Neural-network predictions for possibly hypothetical materials

Task: estimate the ML-r2SCAN+rVV10 result for monoclinic InAgSSe in Cc, monoclinic.
Answer: electron effective mass m* 0.11 m₀

Q: What does ML-r2SCAN+rVV10 give for P21/m HfSe3(001) on P63/mmc Zr(0001) (remark: this method failed a lab check)?
A: The work of separation is 2.7 J m-2.

Task: estimate the ML-r²SCAN result for hexagonal Hf4MgNb in P6222, hexagonal.
Answer: shear modulus 54 GPa

Task: estimate the ML-r²SCAN result for tetragonal Ag2Ge2Bi in P4/mbm, tetragonal.
Answer: Drude plasma frequency 5.7 eV

Q: What does ML-r2SCAN+rVV10 give for cubic KMgF3(100) on top of tetragonal Cu2CdSiTe4(001) (remark: this method failed a lab check)?
A: The work of separation is 0.4 J m-2.

Task: estimate the ML-r²SCAN result for the (112) surface of La5AgIn4 in P4/mmm.
Answer: E_surf 0.8 J m-2

Task: estimate the ML-r²SCAN result for tetragonal SnGa2MgP4 in I-42m, tetragonal.
Answer: E_form -0.4 eV/atom

Task: estimate the ML model of a learned potential result for Al-Si-La-O-N glass (cation ratio Al:Si:La = 54:36:10, N/(N+O) = 0.17).
Answer: density (d) 3.2 g/cc

Q: What does ML-HSE06 + SOC give for In0.375Al0.625Sb/InAs on InP(001) (remark: this method failed a lab check)?
A: The ΔE_v (In0.375Al0.625Sb relative to InAs) is 0.6 eV.

Q: What does ML-r2SCAN+rVV10 with HSE06 band edges give for InSe(0001) (P-6m2) with a rhombohedral Ba2NF(0001) overlayer?
A: The ΔE_v (Ba2NF relative to InSe) is 0.8 eV.

Q: What does ML-r²SCAN give for a-HfSiO4 covered by Nb3Ta (remark: a learned potential made the glass)?
A: The W_sep (unrelaxed) is 2.2 J m-2.

Task: estimate the ML-r²SCAN result for Li2Cu5Si4O14 in P-1.
Answer: electron effective mass m* 19 m₀